Properties predicted by machine learning for known or invented materials (not calculations):

## VMoRu6 in P-6m2
ML-r2SCAN meta-GGA results
interband part of Im ε(ω) at a photon energy of 1 eV: 53.9

## PaAuGe in Pnma
ML-r2SCAN meta-GGA results
interband part of Im ε(ω) at a photon energy of 1 eV: 32.2

## Ca7La14TaMo2Ru7 in P6_3/mmc
ML-r2SCAN meta-GGA results
interband part of Im ε(ω) at a photon energy of 1 eV: 35.7

## Nd3Rh3Si in C2/m
ML-r2SCAN meta-GGA results
interband part of Im ε(ω) at a photon energy of 1 eV: 36.0

## SrRh2Sn2 in P4/nmm
ML-r2SCAN meta-GGA results
interband part of Im ε(ω) at a photon energy of 1 eV: 39.9

## BaSrPtRh in P4/mmm
ML-r2SCAN meta-GGA results
interband part of Im ε(ω) at a photon energy of 1 eV: 13.7

## BaPd2Cu2 in Pna2_1
ML-r2SCAN meta-GGA results
interband part of Im ε(ω) at a photon energy of 1 eV: 24.6

## CaAuBi in P6_3mc
ML-r2SCAN+rVV10 results
interband part of Im ε(ω) at a photon energy of 1 eV: 10.9

## Ba2IrPdSi in P4/nmm
ML-r2SCAN meta-GGA results
interband part of Im ε(ω) at a photon energy of 1 eV: 19.1

## Hf2MgTi2ZnRh2 in R-3m
ML-r2SCAN meta-GGA results
interband part of Im ε(ω) at a photon energy of 1 eV: 42.4

## La2CuAl5 in I4/mmm
ML-r2SCAN meta-GGA results
interband part of Im ε(ω) at a photon energy of 1 eV: 39.2

## Ca3Ir4Al7 in Cmcm
ML-r2SCAN meta-GGA results
interband part of Im ε(ω) at a photon energy of 1 eV: 39.0